crystal	symmetry	case	theory	lattice contribution to the thermal conductivity [W/m·K]
orthorhombic SrBa2S3	Immm, orthorhombic	at T = 300 K	ML-r²SCAN	5
rhombohedral Na2BiNbO6	R3, rhombohedral	at T = 300 K	ML-r²SCAN	3.4
monoclinic MnY2Se4	C2/m, monoclinic	at T = 300 K	ML-r²SCAN	1.9
monoclinic Y2TmAg3Se2S4	C2/c, monoclinic	at T = 300 K	ML-r²SCAN	0.8
monoclinic LiCaMgAlS4	Pc, monoclinic	at T = 300 K	ML-r²SCAN	5
Rb2AgAs	Cmcm	at 300 K	ML-r²SCAN+rVV10	1.0
orthorhombic LiMg6AlO8	Pbca, orthorhombic	at T = 300 K	ML-r²SCAN+U	16
Li2Si2S5	Ccc2	at 300 K	ML-r²SCAN	3.3
rhombohedral TlTaO3	R3c, rhombohedral	at T = 300 K	ML-r²SCAN	2.7
orthorhombic Cs4Sc3Be6Rh3Se17	Cmcm, orthorhombic	at T = 300 K	ML-r²SCAN+rVV10	1.5
tetragonal Cs4SnTe4S2	I41md, tetragonal	at T = 300 K	ML-r²SCAN+rVV10	0.4
orthorhombic Sm4Mn2O7	Cmce, orthorhombic	at T = 300 K	ML-r²SCAN+U	2.5